Neural-network predictions for possibly hypothetical materials.

Q: What does ML-r2SCAN meta-GGA give for SrMg$_2$La$_2$N$_4$ (P4/m)?
A: The formation energy is -1.1 eV per atom.

Task: estimate the ML-r²SCAN+rVV10 with HSE06 band edges result for P42/mnm GeO2(110) on I-4 Cu2ZnSnS4(100), fit 2.
Answer: valence offset (film less substrate) -2.6 eV

Task: estimate the ML-r²SCAN+rVV10 result for PO2F (P21).
Answer: bulk modulus 19 GPa

Q: What does ML-HSE06 + spin-orbit coupling give for AlSb/In0.3125Ga0.6875Sb on InP(001) (remark: this method failed a lab check)?
A: The hole barrier from the first layer into the second is -0.6 eV.